crystal, symmetry, system, method, remark, result
La₁₅Sc₃Zn₆In₁₀Ga₈, #3, -, ML-DFT (r2SCAN), -, rigidity modulus 34.7 GPa
SrNbO₄, #2, "vacancy-mediated strontium self-diffusion, ion charge: 2, path: the easiest", ML-HSE06 on a learned potential's paths, -, activation energy for migration 1.40 eV
HfSi₂ (010) [Cmcm] deposited on AgAlTe₂ (110) [I4̄2d], -, -, ML-r2SCAN+rVV10, this method failed a lab check, W_sep 1.53 J m-2
"Y₃Nb on a HfSiO₄ substrate, interfacial oxygen 2 nm⁻²", -, -, ML-DFT (r2SCAN), a learned potential made the glass; this method failed a lab check, WF_eff 3.71 eV